ZrTe$_2$Pb$_3$Se$_3$ (Fdd2); ML-r²SCAN and r²SCAN+rVV10; static dielectric constant ε$_0$: 67
Y$_6$NiAs$_2$ (P$\bar{6}$2m); ML-r2SCAN; bulk modulus B: 68 GPa
KNa$_3$Ga$_4$Se$_6$ (C2/m); ML-HSE06; predicted bandgap energy: 2.15 eV
a-HfO$_2$ with a crystalline Cd$_3$RuC$_4$ overlayer; ML-r2SCAN (remark: a learned potential made the glass); unrelaxed work of separation: 1.27 J/m^2
Zn dissolved in Ir at 750 K; ML-r2SCAN; ΔG$_{seg}$ at grain boundaries: -0.31 eV
LiBeSb (P4/nmm); ML-G0W0 with spin-orbit coupling; predicted bandgap energy: 1.10 eV
Ba$_6$Sr$_2$Al$_2$CoAu$_9$ (R$\bar{3}$); ML-PBEsol with spin–orbit coupling; room-temperature resistivity: 122 μΩ-cm
Ca3V2Hg6Ir3Pt3 (P-6m2), (10-10) surface; an ML model of the study of adsorption in HSE06 (starting from r²SCAN's structures); HSE06 ΔE$_{ads}$(O): -0.57 eV